Sr₂Pb₃O₈ (R-3m, rhombohedral); ML-r²SCAN; ab-plane effective electron mass: 0.34 m₀
Sc2FeF9 (P-3m1); ML-r²SCAN; ab-plane effective electron mass: 36 m₀
Mg₃Cd₃MnO₈ (R-3m, rhombohedral); ML-r²SCAN+U; ab-plane effective electron mass: 0.74 m₀
SrCa₂Br₆ (P-4m2, tetragonal); ML-r²SCAN+rVV10; ab-plane effective electron mass: 0.52 m₀
Sr₄GeO₆ (R-3c, rhombohedral); ML-r²SCAN; ab-plane effective electron mass: 0.43 m₀
SnGeF₆ (R-3, rhombohedral); ML-r²SCAN; ab-plane effective electron mass: 0.79 m₀
TiNb₃S₆ (R-3, rhombohedral); ML-r²SCAN+U; ab-plane effective electron mass: 2.28 m₀
NaSr₃SbTe₅ (R3m, rhombohedral); ML-r²SCAN+rVV10; ab-plane effective electron mass: 0.280 m₀
Ag₂InGaSe₄ (I-4, tetragonal); ML-r²SCAN; ab-plane effective electron mass: 0.090 m₀
MgZnGe2P4 (I-4); ML-r²SCAN+rVV10; ab-plane effective electron mass: 0.43 m₀
Cr₂Ag₂Sb₂S₇ (R-3, rhombohedral); ML-r²SCAN+rVV10; ab-plane effective electron mass: 1.08 m₀
LiCuMgF₆ (P4₂nm, tetragonal); ML-r²SCAN; ab-plane effective electron mass: 18.4 m₀
K₆WSi₄ (P6₃mc, hexagonal); ML-r²SCAN+rVV10; ab-plane effective electron mass: 2.15 m₀
Ca5HfMnMo3O15 (P4/mmm); ML-r²SCAN+U; ab-plane effective electron mass: 1.12 m₀
K₃Ac₃PaS₈ (P4₁22, tetragonal); ML-r²SCAN+rVV10; ab-plane effective electron mass: 2.18 m₀
RaBa2Sb2 (P-3m1); ML-r²SCAN+rVV10; ab-plane effective electron mass: 0.45 m₀
Sr2Sc4TeO11 (R-3); ML-r²SCAN; ab-plane effective electron mass: 1.28 m₀
Li3VO3S (R3c); ML-r²SCAN; ab-plane effective electron mass: 6.5 m₀
CsScF₆ (R-3m, rhombohedral); ML-r²SCAN+U; ab-plane effective electron mass: 20.4 m₀
Ca₃C₃Se (P3m1, trigonal); ML-r²SCAN; ab-plane effective electron mass: 1.47 m₀
BaCdSe2 (I-42d); ML-r²SCAN; ab-plane effective electron mass: 0.256 m₀
BaLaFeC2O7 (R32); ML-r²SCAN+U; ab-plane effective electron mass: 4.5 m₀
RbCsEu₂Bi₂ (P4mm, tetragonal); ML-r²SCAN+rVV10; ab-plane effective electron mass: 0.47 m₀
NaTi2(PO4)3 (R-3c); ML-r²SCAN; ab-plane effective electron mass: 14.1 m₀
CsLuS2 (P63/mmc); ML-r²SCAN+rVV10; ab-plane effective electron mass: 0.46 m₀
CoSnWO6 (P-31c); ML-r²SCAN+U; ab-plane effective electron mass: 1.01 m₀
Ca₃C₃Te (P-6m2, hexagonal); ML-r²SCAN; ab-plane effective electron mass: 1.96 m₀
CsRaGeRhCl₈ (P312, trigonal); ML-r²SCAN+rVV10; ab-plane effective electron mass: 7.8 m₀
Rb₄Ru₂OCl₁₀ (I4/mmm, tetragonal); ML-r²SCAN+rVV10; ab-plane effective electron mass: 23.0 m₀
PbCrO₄ (I4₁/a, tetragonal); ML-r²SCAN; ab-plane effective electron mass: 1.39 m₀
MgAu₂F₁₂ (P-4m2, tetragonal); ML-r²SCAN+rVV10; ab-plane effective electron mass: 1.97 m₀